Rough figures, taken from calculations and perturbed at random

monoclinic HfO2, Sc on Hf's site next to W on Hf's site by approximate HSE06 -> stabilization energy of the pair in Sc_Hf(-1) + W_Hf(+2) → Sc_Hf–W_Hf(+1) 0.77 eV